{"compound": "BaxSr1−xZrO3 (x = 0.5)/SrZrO3 grown on Ba0.5Ca0.5HfO3(001)", "method": "an ML model of a dielectric-dependent hybrid+SOC", "remark": "this method failed a lab check", "conduction band offset ΔEc (positive if lower in Ba0.5Sr0.5ZrO3) [eV]": 0.31}
{"compound": "BiScO3/AgTaO3 grown on PrScO3(001)", "method": "an ML model of a dielectric-dependent hybrid+SOC", "remark": "this method failed a lab check", "conduction band offset ΔEc (positive if lower in BiScO3) [eV]": -0.36}
{"compound": "BiScO3/PbZrO3 grown on KTaO3(001)", "method": "an ML model of a dielectric-dependent hybrid+SOC", "remark": "this method failed a lab check", "conduction band offset ΔEc (positive if lower in BiScO3) [eV]": -0.36}
{"compound": "BiScO3/La0.5Bi0.5Al0.25Sc0.75O3 grown on NdGaO3(001)", "method": "an ML model of a dielectric-dependent hybrid+SOC", "remark": "this method failed a lab check", "conduction band offset ΔEc (positive if lower in BiScO3) [eV]": -0.04}
{"compound": "La0.5Bi0.5GaO3/KNbO3 on SrTiO3(001)", "method": "an ML model of a dielectric-dependent hybrid+SOC", "remark": "this method failed a lab check", "conduction band offset ΔEc (positive if lower in La0.5Bi0.5GaO3) [eV]": -1.83}
{"compound": "β-Ga2O3/β-AlxIn1−xGaO3 (x = 0.5) grown on β-Al0.5Ga1.5O3(001)", "method": "an ML model of a dielectric-dependent hybrid+SOC", "remark": "this method failed a lab check", "conduction band offset ΔEc (positive if lower in β-Ga2O3) [eV]": -0.09}
{"compound": "β-Al0.75In0.5Ga0.75O3/β-AlGaO3 grown on β-Al0.75Ga1.25O3(010)", "method": "an ML model of a dielectric-dependent hybrid+SOC", "remark": "this method failed a lab check", "conduction band offset ΔEc (positive if lower in β-Al0.75In0.5Ga0.75O3) [eV]": 1.28}
{"compound": "BaxSr1−xHfO3 (x = 0.5)/BaxPb1−xHfO3 (x = 0.5) grown on La0.5Bi0.5In0.5Y0.5O3(001)", "method": "an ML model of a dielectric-dependent hybrid+SOC", "remark": "this method failed a lab check", "conduction band offset ΔEc (positive if lower in Ba0.5Sr0.5HfO3) [eV]": -0.85}